Crystal & Space group & Functional & Remark & Result \\
\hline
K2Ag2ZrSe4(20-1) surface & C2/m & ML-r2SCAN meta-GGA & - & ionization potential 3.33 eV \\
junction between ZnxCd1−xSe (x = 0.375) and MgS1−xTex (x = 0.4375), (001) orientation, at the in-plane lattice constant of InP & - & ML-HSE06 + SOC & this method failed a lab check & valence band offset Ev(Zn0.375Cd0.625Se) − Ev(MgS0.5625Te0.4375) -0.08 eV \\
V2Nb4Mo3 & I4/mmm & ML-r2SCAN meta-GGA & - & modulus of elasticity in shear 46.4 GPa \\
junction between Ga and In0.1875Al0.0625Ga0.75As, (001) orientation, at the in-plane lattice constant of In0.375Ga0.625As & - & ML-HSE06 + SOC & this method failed a lab check & conduction band offset Ec(In0.1875Al0.0625Ga0.75As) − Ec(Ga) -0.07 eV \\